Surrogate-model predictions

ML-r²SCAN predicts that interstitial lanthanum diffusion in ZnSe (q = +3) has a migration barrier of 1.28 eV.
surrogate HSE predicts that the B_Hf–Si_Hf pair in polar orthorhombic HfO2 in No. 29 has a pair binding energy (positive means attraction) for Fermi level at the host's own trapped hole's level of 0.88 eV.
surrogate HSE predicts that the Mg_Si–O_i pair in α-quartz SiO2 has a pair binding energy (positive means attraction) for Mg_Si^-2 + O_i^0 ⇌ (Mg_Si-O_i)^-2 of 0.6 eV.
ML-HSE predicts that the F_Te–I_Te pair in CdTe has a pair binding energy (positive means attraction) for F_Te^+1 + I_Te^+1 ⇌ (F_Te-I_Te)^+2 of -0.02 eV.